ML estimates for materials that may not exist

Li2RhGe (F-43m) by ML-r2SCAN (remark: without LO-TO splitting) → top optical phonon 431 cm-1
GaAl4As5 (I-4) by ML-r2SCAN (remark: without LO-TO splitting) → top optical phonon 372 cm-1